Within ML-DFT (r2SCAN), gallium in copper at 650 K is found to have a free energy of grain boundary segregation of -0.2 eV.

amorphous Bi$_{31}$Sb$_{41}$Te$_{25}$Se$_3$ was studied in ML-r2SCAN+rVV10 (remark: a learned potential made the glass), where its mass density (ρ) equals 6.6 g/cm³.

Within ML-r2SCAN+rVV10, monoclinic SnLaO$_2$(O$_2$) (Cm) is found to have a shear modulus of 45 GPa.

trigonal Sr$_6$CaNi$_2$W$_3$O$_{18}$ (P$\bar{3}$m1) was studied in ML-r2SCAN+U, where its bulk modulus K equals 142 GPa.

amorphous Sn40Al38In22 oxide was studied in ML-r2SCAN+rVV10 (remark: a learned potential made the glass), where its formation energy per atom equals -2.3 eV per atom.

a silver(111)/zinc selenide (110) Schottky contact was studied in ML-r2SCAN+rVV10 with HSE06 band edges (remark: this method failed a lab check), where its n-type barrier height equals 0.9 eV.

amorphous Bi$_{13}$Si$_{14}$Te$_{18}$S$_{55}$ was studied in ML-r2SCAN+rVV10 (remark: a learned potential made the glass), where its formation energy per atom equals -0.3 eV per atom.

amorphous Ti$_4$Si$_{25}$C$_{40}$H$_{31}$ (2.207 g/cc) was studied in ML-r2SCAN+rVV10 (remark: a learned potential made the glass), where its formation energy per atom equals 0.0 eV per atom.

Within ML-r2SCAN with HSE06 band edges, the Hf$_3$Ge$_2$/aluminum nitride (000$\bar{1}$) interface (remark: this method failed a lab check) is found to have an n-type barrier height of 2.6 eV.

Within ML-HSE06+SOC, InP/In0.3125Ga0.6875Sb on InP(001) (remark: this method failed a lab check) is found to have a valence band offset ΔE$_v$ (positive if lower in In$_{0.3125}$Ga$_{0.6875}$Sb) of -1.4 eV.

Within ML-r2SCANh, triclinic Sb$_4$Ta$_2$O$_{11}$ (P$\bar{1}$) is found to have a high-frequency dielectric constant of 4.8.

PdCr3Te8 (C2) was studied in ML-DFT (r2SCAN), where its bulk modulus K equals 33 GPa.

monoclinic CrBr$_2$·2H$_2$O (C2/m) was studied in ML-DFT (r2SCAN), where its m$_h$ equals 4 m0.

amorphous Ag$_{23}$Sb$_{22}$Te$_{11}$Se$_{44}$ was studied in ML-r2SCAN+rVV10 (remark: a learned potential made the glass), where its formation energy per atom equals -0.1 eV per atom.

amorphous (ZrO$_2$)$_{0.45}$(GeO$_2$)$_{0.39}$(HfO$_2$)$_{0.16}$ was studied in ML-r2SCAN+rVV10 (remark: a learned potential made the glass), where its formation energy per atom equals -2.9 eV per atom.

Within ML-DFT (r2SCAN), orthorhombic EuSi$_2$Ni$_4$Rh$_3$ (Cmcm) is found to have an unscreened plasma frequency of 2.8 eV.